compound & space group & case & method & remark & result \\
\hline
F3Tl2 & Imma, #74 & - & ML-r²SCAN shifted to the HSE06 gap & - & Abbe number 15 \\
Hg2AsBr & I-42d & - & ML-r²SCAN+rVV10 shifted to the HSE06 gap & - & refractive index at 589 nm (across c) 3.2 \\
C19H15NO3Cr & P-1 & - & ML-r2SCAN & - & r2SCAN gap without the coupling 2.6 eV \\
In4Pt4Y & P63/mmc, #194 & - & ML-r2SCAN & - & daylight through a 10 nm film 34 % \\
LaS4Ta & Pbcn, #60 & vacant Ta site, under the most favorable growth conditions for the defect & ML-r²SCAN with HSE06 band edges & further charges may be stable & formation energy with Fermi level at valence band top (charge 0) 2.5 eV \\
C2InSnZr4 & P-6m2, #187 & - & ML-r2SCAN & - & permittivity at 633 nm (ε2) 18 \\
As3NbSc & Cmcm, #63 & - & ML-r2SCAN & - & bulk over shear modulus 1.8 \\
AlCa4Y5 & I-42m, #121 & - & ML-r2SCAN & - & plasmonic quality −ε1/ε2 at 633 nm 0.5 \\
Sr2CrNbSe6 & P63/mmc & - & ML-r²SCAN+U & - & distance to the next conduction band of its spin 0.0 eV \\
AgCl6KPt & P-31c, #163 & - & ML-r²SCAN+rVV10 & - & estimated least direct gap with spin-orbit coupling 1.6 eV \\
Br4C6O2Rb & P212121, #19 & Au interstitial & ML-r²SCAN, against HSE06's band edges & - & defect's deepest level, from the nearer band edge 0.8 eV \\
HgS2 & P21/c, #14 & - & ML-r²SCAN shifted to the HSE06 gap & - & refractive index at long wavelengths 2.6 \\
Cl32Mg12Na7Rb & C2/m, #12 & T/K = 300 & ML-r²SCAN+rVV10 & - & lattice thermal conductivity 1.1 W/(m K) \\
H12In10La2O16 & P21/c, #14 & - & ML-r²SCAN+rVV10 shifted to the HSE06 gap & - & birefringence at long wavelengths 0.09 \\
AsNbSe5 & P21/m, #11 & - & ML-r²SCAN+rVV10 & - & resistivity times mean free path 48 ×10⁻¹⁶ Ω m² \\
Mg3BeN8 & C2/m & - & ML-r2SCAN & - & universal anisotropy index 2.5 \\
B3S3Se5SnZn4 & I-4, #82 & - & ML-r²SCAN+rVV10 and r²SCAN & - & largest harvesting figure 0.6 GPa \\
AlHfNi6 & P4/mmm, #123 & - & ML-r2SCAN & - & width of hyperbolic range 0.00 eV \\
AlCu2Ni5Ti2 & P2/m, #10 & - & ML-r2SCAN & - & reflectance (550 nm) 55 % \\
C4Cu3Zr2 & P63/mmc, #194 & - & ML-r2SCAN & - & elastic constant (C11) 355 GPa \\
LiAl2PN4 & P21/m & - & ML-r²SCAN+rVV10 & - & elastic constant (C11) 346 GPa \\
Au4GeSr2Zn3 & P6/mmm, #191 & - & ML-r2SCAN & - & interband ε2 (2 eV) 18 \\
Br3Ce4IMo4O16 & Cc, #9 & - & ML-r²SCAN+U & - & Young's modulus 75 GPa \\
Mo3Ni2S8 & P4212, #90 & - & ML-r²SCAN+U shifted to the HSE06 gap & - & Abbe number 7 \\